At the ML-HSE06 hybrid DFT level, N_O in LaMo2SbO9 (C2/c) (remark: further charges may be stable) shows an ε(0/−1) − Ev of 1.51 eV.
At the ML-HSE06 hybrid DFT level, Cl_O in λ-manganese(IV) oxide (remark: further charges may be stable) shows an ε(0/−1) − Ev of 3.02 eV.
At the ML-HSE06 hybrid DFT level, Li_Zn in Zn5TeO4 (I-4m2) (remark: further charges may be stable) shows an ε(0/−1) − Ev of 0.15 eV.
According to ML-HSE06 hybrid DFT, Pb on Bi's site in BaMg5Bi4 (P-3m1) (remark: further charges may be stable) has an ε(0/−1) − Ev of 0.00 eV.
At the ML-HSE06 hybrid DFT level, Se_Al in In3AlSe4 (P3m1) (remark: further charges may be stable) shows an ε(0/−1) − Ev of 0.43 eV.
At the ML-HSE06 hybrid DFT level, O on As's site in Sr3As4 (Fdd2) (remark: further charges may be stable) shows an ε(0/−1) − Ev of 0.61 eV.
At the ML-r²SCAN with HSE06 band edges level, Sb vacancy in Li11TiSb5 (Cm) (remark: further charges may be stable) shows an ε(0/−1) − Ev of 0.80 eV.
At the ML-HSE06 hybrid DFT level, Ag_Zn in ZnWO3F2 (Cmcm) (remark: further charges may be stable) shows an ε(0/−1) − Ev of 2.21 eV.
According to ML-HSE06 hybrid DFT, C_O in tribarium silicate (I4/mcm) (remark: further charges may be stable) has an ε(0/−1) − Ev of 2.33 eV.
At the ML-HSE06 hybrid DFT level, Ta_i in Sr2TaN3 (C2/c) (remark: further charges may be stable) shows an ε(0/−1) − Ev of 2.81 eV.
According to ML-HSE06 hybrid DFT, Sb_Te in LaBi3Te6 (P21/m) (remark: further charges may be stable) has an ε(0/−1) − Ev of 0.02 eV.
At the ML-r²SCAN with HSE06 band edges level, Na vacancy in Na3BO3 (P21/c) (remark: further charges may be stable) shows an ε(0/−1) − Ev of 1.65 eV.
According to ML-r²SCAN with HSE06 band edges, Mg on La's site in La2ScAlO6 (P21/c) (remark: further charges may be stable) has an ε(0/−1) − Ev of 0.80 eV.
According to ML-r²SCAN with HSE06 band edges, Si on V's site in CdV2O6 (C2/m) (remark: further charges may be stable) has an ε(0/−1) − Ev of 1.48 eV.
At the ML-r²SCAN with HSE06 band edges level, Se_As in potassium hexafluoroarsenate(V) (R-3m) (remark: further charges may be stable) shows an ε(0/−1) − Ev of 5.54 eV.
According to ML-HSE06 hybrid DFT, Ti_Ca in calcium titanium trioxide (R3c) (remark: further charges may be stable) has an ε(0/−1) − Ev of 4.29 eV.
According to ML-HSE06 hybrid DFT, B_Si in Ag6SiO4(CrO4) (I41/amd) (remark: further charges may be stable) has an ε(0/−1) − Ev of 0.20 eV.
According to ML-r²SCAN with HSE06 band edges, Au on Cu's site in CuAu2PS4 (P1) (remark: further charges may be stable) has an ε(0/−1) − Ev of 1.57 eV.
At the ML-r²SCAN with HSE06 band edges level, Mn_Hf in Ba4Hf3O10 (I4/mmm) (remark: further charges may be stable) shows an ε(0/−1) − Ev of 2.47 eV.
According to ML-HSE06 hybrid DFT, Be_Ge in Ag2BeGeSe4 (I-4) (remark: further charges may be stable) has an ε(0/−1) − Ev of 0.31 eV.
According to ML-r²SCAN with HSE06 band edges, Rh_Bi in bismuth sesquioxide (Pccn) (remark: further charges may be stable) has an ε(0/−1) − Ev of 1.97 eV.
According to ML-r²SCAN+rVV10 with HSE06 band edges, Zn_In in Cu2InAlTe4 (I-4) (remark: further charges may be stable) has an ε(0/−1) − Ev of 0.02 eV.
At the ML-DD-RSH-CAM level, N_As in lithium hexafluoroarsenate(V) (R-3m) (remark: further charges may be stable) shows an ε(0/−1) − Ev of 7.08 eV.
At the ML-r²SCAN with HSE06 band edges level, V on Tb's site in TbPO4 (I41/amd) (remark: further charges may be stable; 4f levels left out) shows an ε(0/−1) − Ev of 4.33 eV.
According to ML-HSE06 hybrid DFT, Nb_Zr in Hf3ZrO8 (P1) (remark: further charges may be stable) has an ε(0/−1) − Ev of 4.24 eV.
According to ML-DD-RSH-CAM, Mg_Ga in In7GaO12 (C2/c) (remark: further charges may be stable) has an ε(0/−1) − Ev of 1.57 eV.
At the ML-HSE06 hybrid DFT level, Al_Si in CGa2Si2O8 (C2/c) (remark: further charges may be stable) shows an ε(0/−1) − Ev of 1.19 eV.
At the ML-r²SCAN with HSE06 band edges level, V_P in Ca3AlP3 (Cmce) (remark: further charges may be stable) shows an ε(0/−1) − Ev of 1.93 eV.
According to ML-HSE06 hybrid DFT, Ge_P in SrP3 (C2/m) (remark: further charges may be stable) has an ε(0/−1) − Ev of 0.06 eV.
According to ML-DD-RSH-CAM, In_Cd in Cu2CdSiTe2Se2 (Fmm2) (remark: further charges may be stable) has an ε(0/−1) − Ev of 1.28 eV.
At the ML-HSE06 hybrid DFT level, Vac_O in Bi9VO16 (P4/n) (remark: further charges may be stable) shows an ε(0/−1) − Ev of 2.88 eV.
At the ML-HSE06 hybrid DFT level, O_F in yttrium oxide fluoride (R-3m) (remark: further charges may be stable) shows an ε(0/−1) − Ev of 1.08 eV.